rhombohedral BaNiS2 (R-3m, No. 166) (300 K) was studied in ML-r²SCAN+rVV10, where its phonon thermal conductivity equals 2.97 W/m·K.
monoclinic CaLaBiGaO6 (Pc, No. 7) (300 K) was studied in ML-r²SCAN+U, where its phonon thermal conductivity equals 2.33 W/m·K.
Within ML-r²SCAN+rVV10, trigonal ordered Ba1.5Sr0.5ZnAs2 (P-3m1, No. 164) (300 K) is found to have a phonon thermal conductivity of 1.61 W/m·K.
Within ML-r²SCAN, triclinic GdMoO4I (P-1, No. 2) (300 K) is found to have a phonon thermal conductivity of 1.09 W/m·K.